formula & space group & method & static relative permittivity \\
\hline
KV3[BP2O8(OH)2]2·2H2O & C2/m & ML-r²SCAN+U and HSE06 & 6.8 \\